the potassium gold phosphide K2AuP in Cmcm, orthorhombic was studied in ML-HSE, where its electronic dielectric constant equals 6.09. Within ML-r2SCAN+U and HSE06, the yttrium iron oxide Y12FeO20 in I222, orthorhombic is found to have an electronic dielectric constant of 3.92. Within ML-r²SCAN, F1 N1 Sr2 in Fd-3m, cubic is found to have an electronic dielectric constant of 4.21. Within ML-HSE, the gallium tin nickel oxide GaSnNiO6 in P42nm, tetragonal is found to have an electronic dielectric constant of 7.20. Cr9Si2O15(CH3)2(BO3) in P-3, trigonal was studied in ML-r2SCAN+U and HSE06, where its electronic dielectric constant equals 3.09. the potassium tin oxide K2SnO3 in Pnma, orthorhombic was studied in ML-r²SCAN, where its electronic dielectric constant equals 2.95. Na2 O4 Pb1 Si1 in Pc, monoclinic was studied in ML-r²SCAN, where its ε∞ (r2SCAN) equals 3.22. Within ML-PBEsol+U, Fe1 Ge1 O1 Se1 in Pca21, orthorhombic is found to have an electronic dielectric constant of 8.5. Within ML-r²SCAN, the tantalum iron arsenide TaFeAs in F-43m, cubic is found to have an electronic dielectric constant of 19.6. Within ML-r²SCAN, MgNiO2 in R-3m is found to have an electronic dielectric constant of 4.08. Ca1 H1 Mg1 O5 P1 in P212121, orthorhombic was studied in ML-HSE, where its electronic dielectric constant equals 2.68. Within ML-HSE, Ba3 O8 Si2 V1 in P-3m1, trigonal is found to have an electronic dielectric constant of 3.43. Within ML-r²SCAN, Na2SnGeSe5 in Pbca is found to have an ε∞ (r2SCAN) of 5.75. ordered BaTe0.8Se0.2 in P42/mnm, tetragonal was studied in ML-HSE, where its electronic dielectric constant equals 5.08. Within ML-r²SCAN, the barium calcium zinc selenide BaCaZnSe3 in Cmcm, orthorhombic is found to have an ε∞ (r2SCAN) of 5.43. Within ML-r2SCAN and r2SCAN+rVV10, Sr4P2O in I4mm is found to have an electronic dielectric constant of 6.28. Within ML-HSE, ordered MgCdSe0.5S2.5 in P-62m, hexagonal is found to have an electronic dielectric constant of 5.88. Within ML-HSE, C5 Li4 O4 in Cmcm, orthorhombic is found to have an electronic dielectric constant of 2.82. Within ML-r2SCAN+U+rVV10 and HSE06, Cr2GeSeO8 in Cmmm is found to have an electronic dielectric constant of 4.72. Within ML-r²SCAN, Ge1 O5 Yb2 in Cmcm, orthorhombic is found to have an ε∞ (r2SCAN) of 3.89. Within ML-HSE, GdLuIn6S12 in P1 is found to have an electronic dielectric constant of 6.47. Within ML-r²SCAN, Ge1 O6 Se1 Sr1 in P-31c, trigonal is found to have an electronic dielectric constant of 3.35. Within ML-r²SCAN, the magnesium beryllium sulfide Mg2BeS3 in Cc, monoclinic is found to have an ε∞ (r2SCAN) of 4.19. Ge1 Ra1 S3 in P1, triclinic was studied in ML-HSE, where its electronic dielectric constant equals 4.57.